# Predictions of a model fitted to DFT for known or invented materials (not first-principles results)

Crystal; Space group; Case; Theory; Remark; Ionization potential [eV]
TbBO3; C2/c; (11-1) surface; ML-DFT (r2SCAN); 4f levels left out; 6.53
(100)-oriented Ba5O2(AsO4)2 surface; P4212; -; ML-DFT (r2SCAN); -; 3.63
YO(O2); Cmcm; (010) slab; ML-DFT (r2SCAN); -; 6.23
(111)-oriented P2TeSe2 surface; C2/m; -; ML-r2SCAN+rVV10; -; 5.12
(101)-oriented MgAl4As4Te surface; P21; -; ML-r2SCAN+rVV10; -; 5.59
(001)-oriented NaLaO2 surface; P21/m; -; ML-DFT (r2SCAN); -; 3.83
(001)-oriented MgSnAsP surface; I212121; -; ML-r2SCAN+rVV10; -; 5.39
(001)-oriented Tl2WO4 surface; I4/mmm; -; ML-DFT (r2SCAN); -; 4.84